These notes report only estimates from a machine-learned model of what the named methods would give, not calculations or measurements. Some random noise has been added.

The ML-predicted HSE06 binding energy (positive if they attract) (between neutral defects) for the complex formed by a Sb-on-Ce substitution and Pt at an interstitial site in ceria (CeO2) (Fm-3m) is 2.4 eV.
As for a nearest-neighbor Mo_Ca–Liᵢ pair in cubic calcium difluoride (Fm3̄m, cubic), the complex binding energy (neutral defects, energy released on pairing) with ML-predicted HSE06 comes out at 0.57 eV.
For the pairing energy (neutral defects, positive if bound) of Nb on Mg's site next to interstitial C in MgO (Fm-3m), ML-predicted HSE06 yields 5.43 eV.
If ML-predicted HSE06 is used for the N_P-Ga_In associate in ZB InP, the resulting binding energy of the complex (neutral pair from neutral constituents, isolated defects minus complex) is -0.1 eV.
[ML-predicted HSE06] The binding energy of the complex (neutral pair from neutral constituents, isolated defects minus complex) for a pair made of a tungsten interstitial defect and a lanthanum monovacancy in rhombohedral lanthanum aluminium oxide (R-3c, No. 167) is 10.23 eV.
For the binding energy of the complex (positive = bound) for neutral pair from neutral constituents of Fe on Zn's site next to interstitial Ag in zinc-blende ZnSe (F-43m), ML-predicted HSE06 yields about 1.1 eV.
What does ML-predicted HSE06 give for the defect-defect binding energy of a single vanadium adatom next to a vacancy left by a missing Mo atom in 1L MoSe2 (remark: all defects neutral)? 6.4 eV.
In ML-predicted HSE06, the pair binding energy for neutral pair from neutral constituents (> 0 is attractive) associated with the Cl_P–La_Ga pair in GaP is 1.0 eV.
Here the E_bind for neutral defects (positive if bound) for a P_Sb-As_Sb pair in gallium antimonide is given by ML-predicted HSE06 as -0.02 eV.
Q: What is the ML-predicted HSE06 pairing energy (neutral defects, positive if bound) for the Ge<sub>Ga</sub>-H<sub>i</sub> associate in gallium monophosphide? A: about 0.4 eV.
In the case of vanadium on In's site next to interstitial Ag in bixbyite In2O3 (Ia-3), the binding energy (positive if they attract) (between neutral defects) from ML-predicted HSE06 is about -0.2 eV.
Using ML-predicted HSE06, we find that the pairing energy (isolated defects minus complex) for neutral pair from neutral constituents for the vacancy-boron pair (v_As–B_Ga) in CuAu-I ordered InGaAs₂ (ordered alloy) is 0.93 eV.
ML-predicted HSE06 | a complex of Pt replacing Zn and Ni at an interstitial site in cubic TeZn | binding energy (positive if they attract) (between neutral defects) | 1.5 eV
In this work, the pairing energy (neutral defects, > 0 is attractive) for Cu at an interstitial site paired with a substitutional Ge impurity at the Mg site in B1 MgO at the ML-predicted HSE06 level is 1.67 eV.
Evaluating the defect-pair binding energy for the Br_Se substitutional defect paired with one cobalt atom adsorbed on the sheet at nearest-neighbour distance in 1L WSe2 (remark: all defects neutral) with ML-predicted HSE06 gives 2.7 eV.
[ML-predicted HSE06] The pair binding energy for neutral pair from neutral constituents (positive means attraction) for a palladium interstitial paired with a boron interstitial in o-HfO2 (Pca21) is 1.6 eV.
